Neural-network predictions:

ML-r2SCAN meta-GGA run on a-SiO2 with a crystalline W3HfN4 overlayer (remark: a learned potential made the glass; this method failed a lab check) finished: effective metal work function = 4.60 eV
ML-r2SCAN meta-GGA run on Sc4Ge3O12 (P-1, triclinic) finished: lattice contribution to the thermal conductivity at room temperature (directional average, single isotope per element, r2SCAN + BTE) = 4.7 W/(m K)